{"formula": "CaTiScIr2", "sg": "I-4m2, tetragonal", "xc": "ML-r2SCAN", "interband ε2 at 0.75 eV": 26.0}
{"formula": "AgAl2", "sg": "Fd-3m", "xc": "ML-r2SCAN", "interband ε2 at 0.75 eV": 92}
{"formula": "VTa2Si", "sg": "P42/mmc", "xc": "ML-r2SCAN", "interband ε2 at 0.75 eV": 52}
{"formula": "ZnGaLu", "sg": "C2/m, monoclinic", "xc": "ML-r2SCAN", "interband ε2 at 0.75 eV": 35.2}
{"formula": "YMn3Ni29Sb3Pt6", "sg": "C2, monoclinic", "xc": "ML-r2SCAN", "interband ε2 at 0.75 eV": 63}
{"formula": "PrSrGe2", "sg": "Pnma", "xc": "ML-r2SCAN", "interband ε2 at 0.75 eV": 19.0}
{"formula": "ScRu2Ga2", "sg": "I4/mmm, tetragonal", "xc": "ML-r2SCAN", "interband ε2 at 0.75 eV": 32.6}
{"formula": "Ca2AuS", "sg": "Cmcm, orthorhombic", "xc": "ML-r2SCAN+rVV10", "interband ε2 at 0.75 eV": 4.41}
{"formula": "Mn4SbGeC2", "sg": "P-6m2, hexagonal", "xc": "ML-r2SCAN", "interband ε2 at 0.75 eV": 44.6}
{"formula": "WFeNiB2", "sg": "Imm2, orthorhombic", "xc": "ML-r2SCAN", "interband ε2 at 0.75 eV": 49.9}
{"formula": "NbRhY", "sg": "P-62m, hexagonal", "xc": "ML-r2SCAN", "interband ε2 at 0.75 eV": 49.6}
{"formula": "Pd3VSe4", "sg": "P-43m, cubic", "xc": "ML-r2SCAN+rVV10", "interband ε2 at 0.75 eV": 16.1}
{"formula": "Mg4CuNbCl2", "sg": "P-6m2, hexagonal", "xc": "ML-r2SCAN", "interband ε2 at 0.75 eV": 12.3}
{"formula": "BaZn3Si", "sg": "R3m, rhombohedral", "xc": "ML-r2SCAN", "interband ε2 at 0.75 eV": 27.0}
{"formula": "AlV2Zn4Ag", "sg": "P4/nmm", "xc": "ML-r2SCAN", "interband ε2 at 0.75 eV": 38.3}
{"formula": "Ca2Sn18B15N", "sg": "P21/m, monoclinic", "xc": "ML-r2SCAN", "interband ε2 at 0.75 eV": 15.2}
{"formula": "La4Ir3", "sg": "R-3m, rhombohedral", "xc": "ML-r2SCAN", "interband ε2 at 0.75 eV": 23.8}
{"formula": "Sc4SbMnS2", "sg": "P-6m2", "xc": "ML-r2SCAN", "interband ε2 at 0.75 eV": 34.0}
{"formula": "Li3La7Ga9Pt6Rh", "sg": "Pm, monoclinic", "xc": "ML-r2SCAN", "interband ε2 at 0.75 eV": 42.0}
{"formula": "ordered LaMg0.5Zn1.5Ga2", "sg": "P-4m2, tetragonal", "xc": "ML-r2SCAN", "interband ε2 at 0.75 eV": 35.0}
{"formula": "Sc2Pt4Ga3As", "sg": "P-4m2", "xc": "ML-r2SCAN", "interband ε2 at 0.75 eV": 45.7}
{"formula": "NbCoIr", "sg": "P-62m, hexagonal", "xc": "ML-r2SCAN", "interband ε2 at 0.75 eV": 41.4}
{"formula": "Pm7Si3", "sg": "P63mc, hexagonal", "xc": "ML-r2SCAN", "interband ε2 at 0.75 eV": 39.9}
{"formula": "Mg3Mn5Ni15SnP8", "sg": "I4/mmm, tetragonal", "xc": "ML-r2SCAN", "interband ε2 at 0.75 eV": 41.6}
{"formula": "TiCo6Cu4", "sg": "P-6m2", "xc": "ML-r2SCAN", "interband ε2 at 0.75 eV": 67}
{"formula": "Zr12Sc6NiMo3Pd2", "sg": "Pmm2, orthorhombic", "xc": "ML-r2SCAN", "interband ε2 at 0.75 eV": 62}
{"formula": "Au3Pd3In8", "sg": "Immm, orthorhombic", "xc": "ML-r2SCAN", "interband ε2 at 0.75 eV": 63}
{"formula": "Ag2MoO2", "sg": "P-3m1, trigonal", "xc": "ML-r2SCAN+U", "interband ε2 at 0.75 eV": 17.8}
{"formula": "TiPtZnGe", "sg": "F-43m, cubic", "xc": "ML-r2SCAN", "interband ε2 at 0.75 eV": 21.3}
{"formula": "BaAu2SnSb", "sg": "P21, monoclinic", "xc": "ML-r2SCAN+rVV10", "interband ε2 at 0.75 eV": 38.8}
{"formula": "YHf2ZrN4", "sg": "Imma", "xc": "ML-r2SCAN", "interband ε2 at 0.75 eV": 16.3}
{"formula": "Nb3P2", "sg": "Pnma, orthorhombic", "xc": "ML-r2SCAN", "interband ε2 at 0.75 eV": 55}